Machine-learning estimates, not calculations

Within ML-predicted HSE06, aluminum substituting for scandium paired with hafnium at a scandium site in bixbyite Sc2O3 (remark: shallow levels aren't counted) is found to have a ε(+2/+1) above the valence band maximum of 0.24 eV.